Machine-learning estimates for known or invented materials

[ML-r²SCAN] Sc4MnZn (010) surface (space group No. 15): work function = 3.3 eV
[ML-HSE06] Cu(NF6)F (space group No. 74): predicted band gap = 4.5 eV
[ML-r2SCAN with HSE06 band edges] Lu3AlO6 (space group No. 36), Zr_Lu, optimal growth conditions for forming the defect (remark: further charges may be stable): formation energy with Fermi level in mid gap = -0.9 eV
[ML-r²SCAN] Ta49Zn11Si12 (space group No. 89): formation energy = -0.3 eV/atom
[ML-r2SCAN+rVV10] Ge17Se63Sn20 glass (remark: a learned potential made the glass): formation energy = -0.2 eV/atom
[ML-r²SCAN] TiCrReAl (111) surface (space group No. 216): surface energy = 2.4 J/m2
[ML-r2SCAN+rVV10 with HSE06 band edges] CuAlO2(01−12) with an Os(0001) overlayer: electron barrier = 2.0 eV
[ML-HSE06+D3] Zn2Ga2S5 (space group C2/c): predicted band gap = 2.9 eV
[ML-r2SCAN with HSE06 band edges] thortveitite-type indium disilicate, Cl_O, optimal growth conditions for forming the defect (remark: further charges may be stable): formation energy with Fermi level in mid gap = 1.3 eV
[ML-r²SCAN] MoFeNiCu (space group No. 10): formation energy = 0.1 eV/atom
[ML-r2SCAN+rVV10 with HSE06 band edges] CsLaMnS3 (space group Cmcm), S vacancy, in the growth that favours it most (remark: further charges may be stable): formation energy with Fermi level in mid gap = 1.7 eV
[ML-RPBE] PoRh4B4 (space group P42/n), (100) surface: adsorption energy of N by RPBE = 0.5 eV
[ML-r2SCAN+rVV10 with HSE06 band edges] Zr-terminated SrZrO3(101) with a Hf(0001) overlayer: electron barrier = 1.1 eV
[ML-r²SCAN] Nb6GaGe (space group No. 210): predicted band gap = 0.0 eV
[ML-r2SCAN+D3] Si30Ga4Se66 glass (remark: a learned potential made the glass): formation energy = -0.4 eV/atom
[ML-HSE06] V3Pd2C2 (space group No. 166): predicted band gap = 0.0 eV